Estimated by a model fitted to DFT

| compound | space group | case | method | remark | result |
|---|---|---|---|---|---|
| wurtzite GaN | P63mc | F_N-Ta_Ga pair | ML-predicted HSE06 | shallow levels aren't counted | +4/+2 transition level relative to the CBM (downward) 1.84 eV |
| polar orthorhombic HfO2 | - | substitutional Sn on the Hf sublattice next to Te replacing an O atom | ML-predicted HSE06 | shallow levels aren't counted | (0/-2) level measured from the valence band maximum 4.65 eV |
| beta-Si3N4 | P63/m | first-neighbour pair formed by the O_i defect and P substituting for N | ML-estimated HSE06 | - | neutral complex dissociation energy 2.16 eV |
| bixbyite In2O3 | - | first-neighbour pair formed by the Ge-on-In substitution and a single P atom replacing O | ML-estimated HSE06 | - | binding energy (positive if they attract) (Ge_In(+1) + P_O(-1) → Ge_In–P_O(0)) 1.1 eV |
| crystalline InGaZnO4, with Ga and Zn ordered in rows | - | nearest-neighbour pair of substitutional As on the Zn site and Li occupying one In site | surrogate HSE06 | - | binding energy (positive if they attract) (As_Zn(+1) + Li_In(-2) → As_Zn–Li_In(-1)) 0.79 eV |
| bulk 2H-WSe2 | - | Be atom occupying a W site paired with a Mo atom occupying a W site | ML-estimated HSE06 | shallow levels aren't counted | 0/-1 thermodynamic level (from VBM) 0.34 eV |
| α-Al2O3 | - | As on O's site next to N on O's site | surrogate HSE06 | shallow levels aren't counted | thermodynamic charge transition level (+4/+3) from the valence band 1.3 eV |
| silicon | - | single C interstitial next to an extra Si atom between lattice sites | surrogate HSE06 | shallow levels aren't counted | position of the +1/0 level above the VBM 0.57 eV |
| MgO | Fm-3m | Na migration by the interstitial mechanism, rock-salt, charge +1 | ML-predicted HSE06 | - | diffusion barrier 1.01 eV |
| 4H-SiC | - | Se_Si-H_i pair | ML-HSE06 | - | complex binding energy for total charge +1 1.54 eV |
| monoclinic ZrO2 | P21/c | substitutional In on the Zr site in the first coordination shell of Hf at a site normally held by Zr | ML-HSE06 | shallow levels aren't counted | transition level above valence band (0/-1) 0.57 eV |
| bixbyite Sc2O3 | - | F_i in the -1 charge state | ML-r2SCAN | - | kinetic barrier to long-range diffusion 1.72 eV |
| sphalerite (ZnS) | - | vacancy of Zn next to interstitial Be | ML-HSE06 | - | binding energy at E_F = the valence band's top 1.19 eV |
| ZB GaAs | - | Cd_Ga substitution paired with lanthanum on the gallium site | surrogate HSE06 | shallow levels aren't counted | ε(0/-1) referenced to the valence band edge 0.13 eV |
| diamond-cubic Ge | - | complex of substitutional N on the Ge sublattice and a Fe atom at an interstitial site | ML-HSE06 | - | binding energy (attraction positive) for N_Ge(-1) + Fe_i(+1) → N_Ge–Fe_i(0) 1.4 eV |
| ZnO | P63mc | Ba substituting Zn and migrating via a Zn vacancy [-2], wurtzite | ML-predicted r2SCAN | - | migration enthalpy 1.65 eV |
| diamond | - | Cl at a site normally held by C directly beside interstitial N | ML-HSE06 | - | binding energy in the neutral charge state 4.52 eV |
| BN | F-43m | complex of substitutional In on the B sublattice and In on the B site | surrogate HSE06 | - | complex binding energy, In_B(+1) + In_B(+1) → In_B–In_B(+2) -0.21 eV |
| hexagonal La2O3 | - | substitutional Nb on the La sublattice beside a N atom occupying an O site | ML-HSE06 | shallow levels aren't counted | ε(0/-1) − E_V 4.07 eV |
| rhombohedral LaAlO3 | - | Hf in place of one Al atom paired with substitutional Re on the Al sublattice | ML-predicted HSE06 | - | complex binding energy for total charge +4 -0.33 eV |
| ZnTe | - | Nb interstitial [+5], zinc-blende | ML-predicted HSE06 | - | activation energy for migration 1.8 eV |
| rutile SnO2 | - | sulfur substituting for oxygen next to an extra, interstitial nickel atom | ML-predicted HSE06 | shallow levels aren't counted | energy of the +6/+4 transition above the valence band top 0.23 eV |
| cuprite Cu2O | - | vacancy on the Cu site next to an extra, interstitial Li atom | ML-predicted HSE06 | - | pair binding energy (v_Cu(-1) + Li_i(+1) → v_Cu–Li_i(0)) 1.92 eV |
| Hf0.5Zr0.5O2 in hafnia's polar orthorhombic form, with Hf and Zr in alternate (001) planes | - | F at a site normally held by O immediately neighbouring P substituting for Zr | ML-predicted HSE06 | shallow levels aren't counted | transition level above valence band (+2/0) 4.19 eV |